Rough figures, taken from calculations and perturbed at random.

The approximate DFT (r2SCAN) number for the metastable (+7/+6) defect level above the top of the valence band of C on O's site next to F on O's site in bixbyite In2O3 (Ia-3) (remark: C_O–F_O(+7) may not be converged) is 0.13 eV.
As for C on O's site next to N on O's site in HfZrO4 (Pc, an ordered alloy) (remark: the host may rearrange around C_O–N_O(+7); C_O–N_O(+7) may not be converged; a level of C_O–N_O may be missing), the metastable (+7/+6) defect level above the top of the valence band with approximate hybrid DFT (HSE06) comes out at about 1.50 eV.
With the approximate hybrid DFT (HSE06) functional, the metastable (+2/+1) defect level above the top of the valence band for Ge on Si's site next to interstitial Si in diamond cubic Si (Fd-3m) works out to about 0.66 eV.
Estimated metastable acceptor ionization energy (0/-1) for substitutional O on the F site next to H in an interstitial position in fluorite CaF$_{2}$ (approximate DFT (r2SCAN)): about 7.64 eV.
The metastable (-1/-2) defect level above the top of the valence band obtained with approximate DFT (r2SCAN) for N on O's site next to interstitial H in Si2N2O (Cmc21) is about 3.77 eV.
In the approximate hybrid DFT (HSE06) description of Ca on Y's site next to Ca on Y's site in cubic Y2O3 (Ia-3), the metastable (-1/-2) defect level above the top of the valence band is 1.39 eV.
As for substitutional Al on the Hf site next to an O vacancy defect in polar orthorhombic HfO$_{2}$ (Pca2$_{1}$), the metastable (-1/-2) defect level above the top of the valence band with approximate DFT (r2SCAN) comes out at 5.35 eV.
The approximate PBE0 value of the metastable (+1/0) defect level above the top of the valence band for substitutional N on the O site next to substitutional Y on the Hf site in monoclinic HfO$_{2}$ (P2$_{1}$/c) (remark: the host may rearrange around N_O–Y_Hf(+1)) is 2.38 eV.
The approximate hybrid DFT (HSE06) result for the metastable (-1/-2) defect level above the top of the valence band of an O vacancy defect next to H in an interstitial position in A-La$_{2}$O$_{3}$ is 4.47 eV.
For a system consisting of substitutional Ge on the Ga site next to substitutional S on the O site in beta-Ga$_{2}$O$_{3}$, the approximate hybrid DFT (HSE06) metastable (+3/+2) defect level above the top of the valence band is about 1.77 eV.
Evaluating the metastable (+1/0) defect level above the top of the valence band for substitutional Si on the Y site in bixbyite Y$_{2}$O$_{3}$ with approximate hybrid DFT (HSE06) gives 5.12 eV.
